# Approximate values from a learned model for real and hypothetical materials

Crystal, Symmetry, Case, Functional, Remark, Result
"a-In2O3-Ga2O3-Al2O3-SiO2 (17.8 mol% Ga2O3, 16.8 mol% Al2O3 and 13.1 mol% SiO2, balance In2O3)", -, -, ML-r2SCAN+rVV10, a learned potential made the glass, gravimetric density 5.68 g/cm3
PdMn6N4H8Cl2, "P-1, no. 2", -, ML-r2SCAN+rVV10, -, conduction-band effective mass 2.8 m_e
Ba-La-Al-Zn compound BaLaAl4Zn6, "C2, no. 5", -, ML-DFT-r2SCAN, -, elastic shear modulus 39.9 GPa
amorphous Sc0.8B0.2O1.5/gallium nitride gate stack, -, -, ML-r2SCAN with hybrid band edges, a learned potential made the glass; this method failed a lab check, CBM of Sc0.8B0.2O1.5 relative to GaN 2.17 eV
a-Sb60Se33As7, -, -, ML-r2SCAN+rVV10, a learned potential made the glass, formation energy relative to the pure elements -0.02 eV atom⁻¹
Al8Te8O33, "C2/m, no. 12", -, ML-r2SCAN+rVV10, -, conduction-band effective mass 1.72 m_e
Be3Ta on amorphous SiO2, -, -, ML-DFT-r2SCAN, a learned potential made the glass, unrelaxed interfacial separation energy per unit area 2.27 J m⁻²
sodium niobate/K0.5Na0.5NbO3 heterojunction grown on BaSnO3(001), -, -, an ML model of a dielectric-dependent hybrid+SOC, this method failed a lab check, CBM of K0.5Na0.5NbO3 relative to NaNbO3 -0.15 eV
yttrium silver scandium telluride YAg2ScTe4, "P2/m, no. 10", -, ML-DFT-r2SCAN, -, E_f -0.99 eV atom⁻¹
SrYCuSe2S, "Cmcm, no. 63", at 300 K, ML-DFT-r2SCAN, -, lattice thermal conductivity without isotope scattering 2.34 W/mK
copper strontium tin selenide (SrCu2SnSe4), "I-4, no. 82", -, "ML-HSE06 with spin-orbit coupling where it matters, over all directions", -, conduction-band effective mass 0.161 m_e
MgGaGe, P63/mmc, -, ML-DFT-r2SCAN, -, E_f -0.03 eV atom⁻¹
Pb(001) on SiO2(111) (α-cristobalite structure), -, -, ML-r2SCAN+rVV10, this method failed a lab check, ideal work of separation (W_sep) 0.37 J m⁻²
Li-Ca-Mg-Zr compound Li16Ca8MgZr2, "P-6m2, no. 187", -, ML-DFT-r2SCAN, -, B0 18.3 GPa
tetragonal KAgO(110) covered by hexagonal NbAu2(11-20), -, -, ML-r2SCAN+rVV10, this method failed a lab check, separation work 1.51 J m⁻²
Ge8Te7Se, R3m, "N on Ge's site, in the growth that favours it most", ML-r2SCAN+rVV10 with HSE06 band edges, further charges may be stable, formation energy (EF = Eg/2) 2.30 eV